{"compound": "ON2", "space_group": "Pc", "method": "ML-r²SCAN+rVV10", "elastic constant (C33) [GPa]": 37}
{"compound": "La3Au2Ag7", "space_group": "R-3m", "method": "ML-r2SCAN", "elastic constant (C33) [GPa]": 116}
{"compound": "hexagonal Ni3P20Ir18Pd2Pt12", "space_group": "No. 187", "method": "ML-r2SCAN", "elastic constant (C33) [GPa]": 368}
{"compound": "orthorhombic FeSeF", "space_group": "No. 62", "method": "ML-r²SCAN+U", "elastic constant (C33) [GPa]": 60}
{"compound": "Sr2MoO5", "space_group": "Pna21", "method": "ML-r2SCAN", "elastic constant (C33) [GPa]": 150}
{"compound": "tetragonal KNb7O9", "space_group": "No. 123", "method": "ML-r2SCAN", "elastic constant (C33) [GPa]": 339}
{"compound": "tetragonal SrCrN", "space_group": "No. 131", "method": "ML-r2SCAN", "elastic constant (C33) [GPa]": 130}
{"compound": "monoclinic La3RuGe", "space_group": "No. 6", "method": "ML-r2SCAN", "elastic constant (C33) [GPa]": 76}
{"compound": "rhombohedral Sc4Ir2PdSn", "space_group": "No. 166", "method": "ML-r2SCAN", "elastic constant (C33) [GPa]": 210}
{"compound": "rhombohedral Y6BeSi2Se14", "space_group": "No. 146", "method": "ML-r2SCAN", "elastic constant (C33) [GPa]": 70}
{"compound": "YHfAl8Zn4Ag4Pd", "space_group": "I4/mmm", "method": "ML-r2SCAN", "elastic constant (C33) [GPa]": 162}
{"compound": "monoclinic Ca2Sn4IrPt2Rh", "space_group": "No. 5", "method": "ML-r2SCAN", "elastic constant (C33) [GPa]": 148}
{"compound": "tetragonal CaPdGa5", "space_group": "No. 123", "method": "ML-r2SCAN", "elastic constant (C33) [GPa]": 124}
{"compound": "MnIn4SiP8N", "space_group": "Amm2", "method": "ML-r²SCAN+rVV10 and r²SCAN", "elastic constant (C33) [GPa]": 109}
{"compound": "Y2Si6Rh2Au3", "space_group": "I4/mmm", "method": "ML-r2SCAN", "elastic constant (C33) [GPa]": 214}
{"compound": "orthorhombic BNO4", "space_group": "No. 19", "method": "ML-r²SCAN+rVV10", "elastic constant (C33) [GPa]": 44}
{"compound": "monoclinic Sc21GaAg3P6S11", "space_group": "No. 12", "method": "ML-r2SCAN", "elastic constant (C33) [GPa]": 162}
{"compound": "Hf15Mg8Si6Sb4", "space_group": "C2/m", "method": "ML-r2SCAN", "elastic constant (C33) [GPa]": 172}
{"compound": "orthorhombic Y14MnNi8GeSb21", "space_group": "No. 63", "method": "ML-r2SCAN", "elastic constant (C33) [GPa]": 135}
{"compound": "Ba2GdCl7", "space_group": "P21/c", "method": "ML-r²SCAN+rVV10", "elastic constant (C33) [GPa]": 59}
{"compound": "orthorhombic Hf15Cr8Ir5Rh4", "space_group": "No. 38", "method": "ML-r2SCAN", "elastic constant (C33) [GPa]": 268}
{"compound": "MgHfNi", "space_group": "P4/nmm", "method": "ML-r2SCAN", "elastic constant (C33) [GPa]": 97}
{"compound": "trigonal TiCoAsO6", "space_group": "No. 149", "method": "ML-r2SCAN", "elastic constant (C33) [GPa]": 382}
{"compound": "orthorhombic Mo6Cr5Fe", "space_group": "No. 71", "method": "ML-r2SCAN", "elastic constant (C33) [GPa]": 399}
{"compound": "orthorhombic BaMgNbGa2", "space_group": "No. 44", "method": "ML-r2SCAN", "elastic constant (C33) [GPa]": 93}
{"compound": "hexagonal Sr2SbAuAs2", "space_group": "No. 187", "method": "ML-r2SCAN", "elastic constant (C33) [GPa]": 65}
{"compound": "monoclinic Y3InGa6NiAg3Ru6", "space_group": "No. 5", "method": "ML-r2SCAN", "elastic constant (C33) [GPa]": 201}
{"compound": "VZn6Cr3Pd4", "space_group": "P-31m", "method": "ML-r2SCAN", "elastic constant (C33) [GPa]": 213}
{"compound": "orthorhombic Sb3As2S", "space_group": "No. 71", "method": "ML-r2SCAN", "elastic constant (C33) [GPa]": 104}
{"compound": "La2PtH3", "space_group": "Fmmm", "method": "ML-r2SCAN", "elastic constant (C33) [GPa]": 117}
{"compound": "tetragonal GdLi2", "space_group": "No. 129", "method": "ML-r²SCAN+rVV10", "elastic constant (C33) [GPa]": 38}
{"compound": "TiInCoB5", "space_group": "P1", "method": "ML-r2SCAN", "elastic constant (C33) [GPa]": 302}